Approximate values: calculated results with some random noise added.

Modelling Sb migration by the interstitial mechanism in SnO2 (P42/mnm, rutile, charge +5) (remark: In r2SCAN a form with the displaced host atom further from the guest, or the host further rearranged, lies up to 0.4 eV below the lowest compact form) with approximate HSE06, one finds that the migration energy barrier along the [0 0 1] direction is 1.38 eV.
The shift in the Schottky barrier for electrons for the As-on-Si defect in atomic layer 4 (site 1, next to 4 Si atoms) of the Si/amorphous Ni0.50Si0.50 junction, sample 1, according to approximate HSE06 + SOC, is about -0.8 eV.
If approximate r2SCAN is used for Rh-vacancy-assisted migration of Rh-site Cu in metallic rhodium (Rh), the resulting activation energy for diffusion is 3.92 eV.
Based on approximate r2SCAN, the lowest energy found relative to the nearest-neighbour configuration for defects 4.01 Å apart in charge state 0 for the Si_Ge-Sn_Ge associate in germanium (Ge) is estimated at about -0.3 eV.
System: the Be_Ga-Si_In associate in CuAu-I ordered InGaAs2 (ordered mixed crystal); functional: approximate HSE06; binding energy (Be_Ga[-] + Si_In[+] -> (Be_Ga–Si_In)[0], energy cost of separating the pair): 0.51 eV.
Our approximate r2SCAN estimate of the E(solute in Ge) − E(solute in Si0.25Ge0.75) for Ge on (001)-oriented Si0.25Ge0.75 with Ga occupying Ge or Si lattice sites at the interface (1.59×10¹⁴ cm⁻²) (remark: the alloy is an ordered stand-in) is -0.12 eV.
In the approximate HSE06 description of an interstitial fluorine atom at the interface of Al0.25Ga0.75N grown on (0001)-oriented GaN (2.85×10¹⁴ cm⁻²), the E_seg (relative to bulk Al0.25Ga0.75N) is about -0.07 eV.
